Approximate values from a learned model for real and hypothetical materials:

ML-r2SCAN meta-GGA run on PaCs2Se3 [Cmcm] finished: E_f = -1.6 eV per atom
ML-r²SCAN+rVV10 run on Ag5PTe6 [C2/m] (remark: without LO-TO splitting) finished: maximum zone-center phonon frequency (no LO-TO splitting) = 217 cm^-1